These calculated values have been blurred a little, so none is exact

Formula	Symmetry	System	Theory	Remark	Result
wurtzite AlN	P63mc	Zr on Al's site next to interstitial H	approximate HSE06	-	(0/-) CTL above the VBM 4.8 eV
hafnon (hafnium(IV) silicate)	-	La$_{Hf}$-Al$_{Si}$	approximate HSE06	Al_Si–La_Hf can rearrange into a lower defect	(-/2-) CTL above the VBM 1.18 eV
zinc-blende SiGe	-	H$_{i}$-B$_{Si}$, atomically ordered alloy	approximate HSE06	B_Si–H_i(0) can rearrange into a lower defect; B_Si–H_i(-2) can rearrange into a lower defect; at or just beyond a band edge in HSE06	(0/2-) CTL above the VBM 1.29 eV
alpha-tin(II) oxide	P4/nmm	H$_{i}$-Na$_{Sn}$	approximate HSE06	at or just beyond a band edge in HSE06	(0/2-) CTL above the VBM 0.42 eV